Estimated by a model fitted to DFT

YH2(111) on top of Pd3B(001)
functional: ML-estimated r2SCAN+rVV10
work per unit area to separate the interface into two free surfaces: 2.3 J/m²